Estimates for ideal, clean interfaces

With surrogate r2SCAN+rVV10, we obtain for NiPS₃(001)/La₂GeI₂(0001) a work of interfacial separation of 0.22 J/m^2. Calculations on Ag(111)/PrH₂(111) with surrogate r2SCAN+rVV10 yield a work of interfacial separation of 1.41 J/m^2.